These calculated values have been blurred a little, so none is exact.

The valence band step from the second layer to the first layer obtained with approximate HSE06+SOC for ZnS0.0625Se0.875Te0.0625/ZnSe on GaAs(001) is about -0.12 eV.
In the case of LaIn0.5Sc0.5O3/Pb0.5Ba0.5ZrO3, strained to LaSc0.5In0.5O3 (001), the valence band step from the second layer to the first layer from approximate dielectric-dependent hybrid+SOC is -0.59 eV.
The short answer is that the approximate dielectric-dependent hybrid+SOC valence band step from the second layer to the first layer for AgNbO3/AgTa0.75Nb0.25O3 on PbGeO3(001) is 0.20 eV.
The value we adopt for the approximate HSE06+SOC valence band step from the second layer to the first layer of In0.875Ga0.125P/In0.625Ga0.375P on InP(001) is about -0.11 eV.
Checked the approximate HSE06+SOC valence band step from the second layer to the first layer for In0.25Al0.5625Ga0.1875As0.5Sb0.5/InAs, strained to InAs (110) and got about 0.2 eV.
